Machine-learning estimates, not calculations

surrogate r2SCAN+rVV10 run on P4/mmm TiAlN2(110) [rock salt (100)] on P6/mmm YCo5(11-21) finished: ideal work of separation (W_sep) = 2.5 J m⁻²
surrogate r2SCAN+rVV10 run on bcc Mo(111) deposited on bcc V(110) finished: ideal work of separation (W_sep) = 4.9 J m⁻²